Formula	Space group	Functional	ε″ (interband, 3 eV)
CrTi2W2	#18	ML-r2SCAN	19.3
In2LaNi6	#71	ML-r2SCAN	11.0
V2NbNi2Zn2	R-3m	ML-r2SCAN	20.4
Ca9Sb5O5	P4/n	ML-r2SCAN	4.75
Hf2SiZn2	#12	ML-r2SCAN	14.1
AgLa4Pd3	#25	ML-r2SCAN	10.2
YFe6In	P4/mmm	ML-r2SCAN	12.5
Sn4Te8Y	#216	ML-r2SCAN	13.4
CuIrLa2	#26	ML-r2SCAN	15.0
Cu3InPd4	#123	ML-r2SCAN	9.0
La2GaCu2	C2/m	ML-r2SCAN	9.6
ZrNi5Pt6	Immm	ML-r2SCAN	16.2
Ag2Sc5	#72	ML-r2SCAN	10.0
Ag2AuPdW2	#2	ML-r2SCAN	15.5
BiGe2Ni6	#189	ML-r2SCAN	11.0
La4Y4Mg4InPd	Amm2	ML-r2SCAN	8.1
BiCaP2Pd5	#123	ML-r2SCAN	10.1
AgPt8Y3	#160	ML-r2SCAN	14.0
AuLa4Ni	#11	ML-r2SCAN	9.2
Lu3Mn3Co2AgPd5	P4/mmm	ML-r2SCAN	12.7
ScMg2Ag	Fm-3m	ML-r2SCAN	10.9
Ag3CaZn2	#71	ML-r2SCAN	4.01
TiAl3P4	Pm	ML-r2SCAN	9.6
BaLa2Te3	Immm	ML-r²SCAN+rVV10	1.80